Au [P6/mmm], Au migration by the vacancy mechanism, path: the easiest
functional: ML-r2SCAN on a learned potential's paths
migration energy: 0.50 eV